| Compound | Theory | Remark | Result |
|---|---|---|---|
| Mg0.25Zn0.75Se–Ge heterointerface, (001) orientation, at the in-plane lattice constant of GaAs | ML-HSE06 with spin–orbit coupling | this method failed a lab check | ΔE_v (Zn0.75Mg0.25Se relative to Ge) -1.69 eV |
| Si0.8125Ge0.1875/Ge on Si0.25Ge0.75(110) | ML-HSE06 with spin–orbit coupling | this method failed a lab check | ΔE_v (Si0.8125Ge0.1875 relative to Ge) -0.60 eV |
| Ge0.53125Si0.46875–Ge0.125Si0.875 heterointerface, (001) orientation, at the in-plane lattice constant of Si | ML-HSE06 with spin–orbit coupling | this method failed a lab check | ΔE_v (Si0.46875Ge0.53125 relative to Si0.875Ge0.125) 0.43 eV |
| In0.1875Al0.0625Ga0.75As/AlP on GaAs(001) | ML-HSE06 with spin–orbit coupling | this method failed a lab check | ΔE_v (In0.1875Al0.0625Ga0.75As relative to AlP) 0.96 eV |
| InP–Cd0.625Zn0.375Se heterointerface, (110) orientation, at the in-plane lattice constant of InP | ML-HSE06 with spin–orbit coupling | this method failed a lab check | ΔE_v (InP relative to Zn0.375Cd0.625Se) 0.37 eV |
| Al0.5625Ga0.4375As0.3125Sb0.6875–In0.1875Ga0.8125As0.125Sb0.875 heterointerface, (001) orientation, at the in-plane lattice constant of GaSb | ML-HSE06 with spin–orbit coupling | this method failed a lab check | ΔE_v (Al0.5625Ga0.4375As0.3125Sb0.6875 relative to In0.1875Ga0.8125As0.125Sb0.875) -0.30 eV |
| Cd0.0625Mg0.9375Se0.6875Te0.3125–InP heterointerface, (001) orientation, at the in-plane lattice constant of AlSb | ML-HSE06 with spin–orbit coupling | this method failed a lab check | ΔE_v (Cd0.0625Mg0.9375Se0.6875Te0.3125 relative to InP) -0.81 eV |
| AlAs–AlSb heterointerface, (001) orientation, at the in-plane lattice constant of GaSb | ML-HSE06 with spin–orbit coupling | this method failed a lab check | ΔE_v (AlAs relative to AlSb) -0.43 eV |
| Cd0.75Mg0.25S0.875Se0.125–InP0.5625As0.4375 heterointerface, (001) orientation, at the in-plane lattice constant of InP | ML-HSE06 with spin–orbit coupling | this method failed a lab check | ΔE_v (Cd0.75Mg0.25S0.875Se0.125 relative to InAs0.4375P0.5625) -1.27 eV |
| Al0.1875Ga0.8125N/Mg0.125Zn0.875O on ZnO(0001) | ML-HSE06 with spin–orbit coupling | this method failed a lab check | ΔE_v (Al0.1875Ga0.8125N relative to Mg0.125Zn0.875O) -0.02 eV |
| Zn0.8125Mg0.1875O–Zn0.75Cd0.25O heterointerface, (0001) orientation, at the in-plane lattice constant of ZnO | ML-HSE06 with spin–orbit coupling | this method failed a lab check | ΔE_v (Mg0.1875Zn0.8125O relative to Cd0.25Zn0.75O) -0.24 eV |
| Si0.15625Ge0.71875Sn0.125/Si0.875Sn0.125 on Si(001) | ML-HSE06 with spin–orbit coupling | this method failed a lab check | ΔE_v (Si0.15625Ge0.71875Sn0.125 relative to Si0.875Sn0.125) 0.66 eV |
| Mg0.3125Zn0.6875Se–GaAs heterointerface, (110) orientation, at the in-plane lattice constant of GaAs | ML-HSE06 with spin–orbit coupling | this method failed a lab check | ΔE_v (Zn0.6875Mg0.3125Se relative to GaAs) -1.19 eV |
| In0.125Ga0.875As0.9375Sb0.0625–ZnSe0.75S0.25 heterointerface, (001) orientation, at the in-plane lattice constant of GaAs | ML-HSE06 with spin–orbit coupling | this method failed a lab check | ΔE_v (In0.125Ga0.875As0.9375Sb0.0625 relative to ZnS0.25Se0.75) 1.16 eV |
| GaP–Ga0.5625Al0.4375As heterointerface, (001) orientation, at the in-plane lattice constant of InP | ML-HSE06 with spin–orbit coupling | this method failed a lab check | ΔE_v (GaP relative to Al0.4375Ga0.5625As) 0.03 eV |
| Ge0.34375Si0.65625–Ge heterointerface, (001) orientation, at the in-plane lattice constant of Ge | ML-HSE06 with spin–orbit coupling | this method failed a lab check | ΔE_v (Si0.65625Ge0.34375 relative to Ge) -0.36 eV |
| Zn0.5625Hg0.4375Te–GaSb heterointerface, (001) orientation, at the in-plane lattice constant of InAs | ML-HSE06 with spin–orbit coupling | this method failed a lab check | ΔE_v (Hg0.4375Zn0.5625Te relative to GaSb) -0.33 eV |
| Ga0.5In0.5As–In0.125Al0.875As0.8125Sb0.1875 heterointerface, (001) orientation, at the in-plane lattice constant of InP | ML-HSE06 with spin–orbit coupling | this method failed a lab check | ΔE_v (In0.5Ga0.5As relative to In0.125Al0.875As0.8125Sb0.1875) 0.20 eV |
| Ga0.5In0.5P–GaP0.9375As0.0625 heterointerface, (001) orientation, at the in-plane lattice constant of Al0.5Ga0.5P | ML-HSE06 with spin–orbit coupling | this method failed a lab check | ΔE_v (In0.5Ga0.5P relative to GaAs0.0625P0.9375) 0.15 eV |
| Ga0.375In0.625As–Hg0.3125Zn0.6875Se0.6875Te0.3125 heterointerface, (001) orientation, at the in-plane lattice constant of In0.1875Al0.8125As | ML-HSE06 with spin–orbit coupling | this method failed a lab check | ΔE_v (In0.625Ga0.375As relative to Hg0.3125Zn0.6875Se0.6875Te0.3125) 0.23 eV |
| In0.9375Al0.0625As/AlP on GaP(001) | ML-HSE06 with spin–orbit coupling | this method failed a lab check | ΔE_v (In0.9375Al0.0625As relative to AlP) 1.53 eV |
| AlSb0.125As0.875–In0.4375Al0.4375Ga0.125As heterointerface, (110) orientation, at the in-plane lattice constant of GaAs | ML-HSE06 with spin–orbit coupling | this method failed a lab check | ΔE_v (AlAs0.875Sb0.125 relative to In0.4375Al0.4375Ga0.125As) -0.21 eV |
| Ge0.0625Si0.9375–Al0.5In0.5As0.5P0.4375Sb0.0625 heterointerface, (001) orientation, at the in-plane lattice constant of Si0.125Ge0.875 | ML-HSE06 with spin–orbit coupling | this method failed a lab check | ΔE_v (Si0.9375Ge0.0625 relative to Al0.5In0.5As0.5P0.4375Sb0.0625) 0.05 eV |
| InP–Al0.6875In0.3125As heterointerface, (110) orientation, at the in-plane lattice constant of GaAs | ML-HSE06 with spin–orbit coupling | this method failed a lab check | ΔE_v (InP relative to In0.3125Al0.6875As) -0.04 eV |